| Crystal | Space group | Functional | r2SCAN band gap with spin-orbit coupling [eV] |
|---|---|---|---|
| C6H12ClSO3 | P21 | ML-r2SCAN with spin–orbit coupling | 4.7 |